Estimates for ideal, clean interfaces

ML-predicted r2SCAN+rVV10 predicts that a film of HfSi(210) (Pnma) on K2S3(010) (Cmc2_1) (remark: this method failed a lab check: work of separation) has an ideal work of separation (W_sep) of 1.87 J/m^2.

ML-predicted r2SCAN+rVV10 gives a film of Ti3O(0001) (P-31c) on LuIr2(111) (Fd-3m) an ideal work of separation (W_sep) of 6.2 J/m^2.